I4/mcm Ir3Si(001) on R-3 Zn2SiO4(11-20) by ML-r2SCAN+rVV10 => interfacial dipole -0.69 eV
Y8Mg [Fmmm] by ML-r²SCAN => volume-normalized absorption cross section of a small nanosphere in water (400–700 nm) 23.3 μm²/μm³
La6PPt5 [#12] by ML-r2SCAN+rVV10 => ε_2^inter(5 eV) 9.2
Ba2YCu2NbO8 [#123] by ML-r²SCAN => splitting between the top valence band and the next same-spin band 0.001 eV
MgCdZn2Se4 [#82] by ML-r²SCAN => estimated direct band gap 1.91 eV
Sc3CdAlS7 [P63], at 300 K by ML-r²SCAN => median heat-carrier MFP 32.2 nm
ZnSc11W12O48 [#1] by ML-r²SCAN => max. shear d coefficient 4.1 pC/N
SrLa6Zn2 [#12] by ML-r²SCAN => bulk resistivity × electron mean free path 26.0 ×10⁻¹⁶ Ω m²